Estimates, from a fitted model

# ML-estimated energy gap [eV]; ML-estimated mean atomic volume [Å³]
Ba3Bi(PO4)3 is 4.01, 15.36
Co2NiO3 is 3.03, 9.53
Ga2SnTe is 0.62, 29.4
Ge0.47Sn0.53S is 1.36, 22.7
Na5Au0.47Cu0.53Se12 is 1.46, 26.2
CuSiS3 is 2.53, 20.1
CaMg1.9Cd0.1As2 is 1.74, 23.4
Bi1.79Sb0.21Te2S is 0.27, 31.1
tetragonal LiGa0.34In0.66Te2 (I-42d, No. 122) is 1.81, 31.0
NaCrGe3Se8 is 1.56, 25.7
ScLi2GeSe4 is 1.76, 21.2
SrAg1.44Li0.56SiSe4 is 2.09, 24.2
GeSe0.2S0.8 is 1.46, 21.0
SrCa10Ag2Sb8 is 1.34, 29.6
Be9AlGa3P10 is 1.62, 15.06
cubic TiCu3Se4 (P-43m, No. 215) is 1.48, 21.6
cubic Co0.81Mn0.19Cr2O4 (Fd-3m, No. 227) is 2.72, 10.39
K2BeO2 is 4.55, 15.89
chlorine monofluoride is 3.67, 20.0
Ga0.91Co0.09N is 2.90, 11.50
ZnF0.1O0.9 is 3.45, 12.21
tetragonal Rb2PCu2S4 (P4_2/mcm, No. 132) is 2.83, 23.2
Tl3Ta0.9V0.1S4 is 2.13, 27.8
Ga0.6Sb1.4Te0.15 is 0.53, 28.8
K5Be2V2FeO11 is 2.30, 14.47
Ba0.3Sr2.7Bi1.06N0.97O0.05 is 0.86, 29.0
La7MgAsW6O28 is 3.42, 13.56
EuBiP2O8 is 2.93, 12.74
P-3m1 Pd0.9S2F0.1 is 0.95, 19.27
monoclinic Gd2Te0.6W2.4O12 (C2/c, No. 15) is 3.77, 13.36
Rb2InGaS4 is 3.32, 28.2
Nd0.01Gd0.99H3O3 is 5.68, 8.97